# Output of a DFT surrogate for known or invented materials (not calculations)

ThZr₂O₆ in #12 by ML-PBE0 -> electronic permittivity 3.84
CdP₂ in #96, Mn incorporated on the P sublattice (Mn_P) by an ML model of the study of a defect (r2SCAN, against HSE06's band edges) (remark: further charges may be stable) -> defect's formation energy in mid-gap, under the growth that favours it 2.27 eV
amorphous Sb21Si6Te42Se31 by ML-HSE06 (remark: a learned potential made the glass) -> estimated gap without tail states 1.45 eV
amorphous Hf₀.₅₄Nb₀.₄₆O₂.₂₃ by ML-r2SCAN+rVV10 (remark: a learned potential made the glass) -> Young's modulus 108 GPa
Rb₂Ag₃Br₅ in #11 by ML-r2SCAN+rVV10 -> energy of formation -1.04 eV per atom
Sb (0001)/Ta-ended Ta₂B (001) interface by ML-r2SCAN+rVV10 (remark: this method failed a lab check) -> work of separation 2.21 J/m²
Sr₂MoO₅ in #148 by ML-HSE06 -> electronic permittivity 3.57
amorphous As₁₇Ga₂₂Se₄₉Si₁₂ by ML-HSE06 (remark: a learned potential made the glass) -> estimated gap without tail states 2.37 eV
CH₃O₃PPb in #148, F incorporated on the O sublattice (F_O) by ML-r2SCAN with HSE06 band edges (remark: further charges may be stable) -> transition level above valence band (0/-1) 3.79 eV
hexagonal Sm(OH)₃, neutral O-site vacancy (V_O), μ_O at the O-rich limit by ML-r2SCAN -> defect formation energy 3.79 eV
amorphous B₀.₄Nb₀.₂₂Hf₀.₂₂Sr₀.₁₆O₁.₇₅ by ML-r2SCAN+rVV10 (remark: a learned potential made the glass) -> formation energy -3.04 eV/atom
1L PdS₂ in contact with As (0001) by ML-r2SCAN+rVV10 with HSE06 band edges (remark: this method failed a lab check) -> electron barrier 0.55 eV
Ba₃Pd₆S₈O₄ (105) surface in #88 by ML-r2SCAN -> work function 4.59 eV
Ba₂ScInO₅ in #147 by ML-r2SCAN -> shear modulus 51 GPa
amorphous Se₂₄Sn₆₂Te₁₄ by ML-r2SCAN (remark: a learned potential made the glass) -> static dielectric constant 36.4
Ga₂SiO₅ in #15 by ML-HSE06 -> estimated band gap 5.42 eV
MgZnCeO₄ (101) surface in #74, from the bulk band edges by ML-HSE06 -> ionization potential 5.87 eV
Gd₂TaO₅ in #12 by ML-r2SCAN -> bulk modulus 148 GPa
KNaSbF₆ in #149 by ML-r2SCAN+rVV10 -> mean electron mass 3.3 electron masses
Sc₂Ni₃Rh in #166 by ML-r2SCAN -> plasma frequency 3.84 eV
Mg₁₅Te₂₀PbW₂ in #11, single W ↔ Te site swap, charge: 0 by ML-r2SCAN+rVV10 -> energy to exchange two nearby atoms 4.86 eV
PtIn₃ in #164 by ML-r2SCAN -> resistivity at 300 K 13.1 μΩ cm
amorphous Hf₀.₇Ti₀.₁₈Y₀.₁₂O₁.₉₄ by ML-r2SCAN (remark: a learned potential made the glass) -> static dielectric constant 20.7
1L InSe in contact with IrO₂ (110) by ML-r2SCAN+rVV10 -> unrelaxed work of separation 0.65 J/m²
ScFe₃Co₂ in #191 by ML-r2SCAN -> shear modulus 69 GPa
Nb₀.₈Al₀.₂O₂.₃/1L MoSe₂ gate stack by ML-r2SCAN with hybrid band edges (remark: a learned potential made the glass; this method failed a lab check) -> electron barrier 0.06 eV
β-Ga₁.₇₅Al₀.₂₅O₃/β-Al₁.₂₅In₀.₂₅Ga₀.₅O₃ heterojunction, pseudomorphic on β-Al₁.₂₅In₀.₂₅Ga₀.₅O₃(001) by an ML model of a dielectric-dependent hybrid + spin-orbit coupling (remark: this method failed a lab check) -> hole barrier from the first layer into the second 0.20 eV
1L GeSe in contact with ZrSiS by ML-r2SCAN+rVV10 -> unrelaxed work of separation 0.36 J/m²
In₇Sc₂₄SbO₄₈ (111̄) surface in #1 by ML-r2SCAN -> surface energy 1.13 J/m²
MoZr electrode on ZrO₂, with 2 interfacial O atoms per nm² by ML-r2SCAN (remark: a learned potential made the glass) -> unrelaxed work of separation 3.89 J/m²
YMgPdZn in #166 by ML-r2SCAN -> resistivity at 300 K 24.8 μΩ cm
largely disordered LaPt electrode on HfO₂ by ML-r2SCAN (remark: a learned potential made the glass) -> unrelaxed work of separation 3.24 J/m²